Estimates, from a fitted model

# ML-estimated E_g [electron volts]; ML-estimated polycrystalline bulk modulus [GPa]; ML-estimated Debye temperature [K]; ML-estimated Young's modulus [GPa]; ML-estimated electronic dielectric constant
KNa5(AsS4)2 is 3.01 23.3 235 23 3.8
Fe1.6Ga0.4HgSe4 is 0.62 45.2 198 52 10
Y2Sn0.1Si1.9O7 is 6.55 156 566 180 3.0
Ti3S5 (space group C2/m) is 0.23 76 423 110 13
Co0.67Se1.92O0.08 is 0.60 81 310 120 16
AsSeRh is 1.03 148 377 210 18
Cs2ClF9 is 6.79 10.0 126 9 1.9
Cu2.03Zn1.0192Mg0.0208Ge0.66Si0.31Se4 is 1.53 69 268 74 8
Y3Tl0.1Au0.9O6 is 2.63 148 405 170 4.5
Br1.94N0.06O5 is 3.39 19.6 222 29 3.8
MnLiSF is 3.27 61 391 77 3.8
Au4C4Si (space group P6_3mc, No. 186) is 1.62 74 192 66 9
ZrYb3I12 is 1.97 12.4 109 19 4.5
Pd9Ca2Br6O26 is 1.99 37.8 247 51 4.8
Ca3.9Sr0.1PtO6 is 2.65 124 427 140 4.1
Pb1.3Sn1.7O4 (space group Pbam, No. 55) is 2.45 57 279 90 5.4
Ba2ZrSnO6 is 4.53 163 519 250 4.2
LuErTe3 is 0.87 43.3 179 58 9
Mg3Ag2Sn2S8 is 2.23 55 263 56 5.7
Tl9Sb2Pt3Br9Cl18 is 1.80 17.4 122 20 4.3
TiTmKS4 is 1.64 35.0 242 49 5.7
ZnYbKTe3 is 1.31 23.7 144 31 6.7
CoCaTeO is 1.52 53 242 67 6.3
Sc4BrCl3O4 is 5.21 40.5 329 67 3.6